Machine-learning estimates, not calculations

[ML-HSE06] HfO2 (Pca21), nearest-neighbour configuration of B at a site normally held by Hf and N occupying one O site: energy released by the reaction B_Hf(-1) + N_O(-1) → B_Hf–N_O(-2) = 0.18 eV
[ML-estimated HSE06] 4H-SiC (P63mc), In on Si's site next to interstitial Li: binding energy at E_F = the conduction band's bottom = 0.7 eV
[ML-predicted HSE06] β-Ga2O3, interstitial Be immediately neighbouring the Na interstitial: binding energy (positive if they attract) (Be_i(0) + Na_i(+1) → Be_i–Na_i(+1)) = 0.26 eV
[ML-estimated HSE06] HfZrO4 (Pc), C_Hf-In_Hf pair, an ordered alloy: binding energy of the complex formed via C_Hf(-2) + In_Hf(-1) → C_Hf–In_Hf(-3) = 0.08 eV
[estimated HSE06] theta-Al2O3, F_O-Cr_i complex: binding energy (positive if they attract) (between neutral defects) = 1.34 eV
[ML-HSE06] silicon, complex of a zinc atom occupying a silicon site and a potassium interstitial: association energy for Zn_Si(-2) + K_i(+1) → Zn_Si–K_i(-1) = 1.08 eV
[surrogate HSE06] wurtzite AlN, N vacancy next to a Ni atom at an interstitial site: fixed-charge binding energy (q = -2) = 2.19 eV
[estimated HSE06] monoclinic ZrO2, P on Zr's site next to W on Zr's site: binding energy (positive if they attract) (between neutral defects) = 0.4 eV